Estimated by a model fitted to DFT

Mobile interstitial N in the -1 charge state in HfO2 (monoclinic) was studied in surrogate HSE06, where its hopping barrier for long-range diffusion equals 2.04 eV.